Values estimated by a neural network for materials that may not exist (not first-principles results)

* Zr5Au2Ni3Ga3Sn2 (C2), neutral nickel vacancy: ML-r²SCAN+rVV10 ΔM_tot per vacancy -0.001 μB
* NaYbPd2In (C2), neutral ytterbium vacancy: ML-DFT-LDA ΔM_tot per vacancy 0.003 μB
* Pb2GaTe (Cmcm), neutral Ga vacancy: ML-DFT (PBEsol) ΔM_tot per vacancy -0.003 μB
* Mg6Ca2As2Te5 (R-3m), neutral Te vacancy: ML-r²SCAN+rVV10 ΔM_tot per vacancy -0.001 μB